Surrogate-model predictions for materials that may not exist:

Task: estimate the ML-r2SCAN result for TlCu3S2 [P-3m1].
Answer: elastic modulus (E) 23.1 GPa

Q: What does ML-r2SCAN give for Ba4Zn2Bi2O9 [Pbam]?
A: The refractive index n is 2.06.